Estimated by a model fitted to DFT

Calculations on AuSn4(001) covered by Pd3Sn(111) with ML-predicted r2SCAN+rVV10 yield an ideal work of separation (W_sep) of 2.03 J/m². Calculations on Li(111) covered by LiGa(110) with ML-predicted r2SCAN+rVV10 yield an ideal work of separation (W_sep) of 1.27 J/m². Calculations on Pa-3 CuS2(100) on Im-3m Mo(100) with ML-predicted r2SCAN+rVV10 yield an ideal work of separation (W_sep) of 4.17 J/m². Calculations on Sr2PdO3(101) covered by Si(111) with ML-predicted r2SCAN+rVV10 yield an ideal work of separation (W_sep) of 0.93 J/m².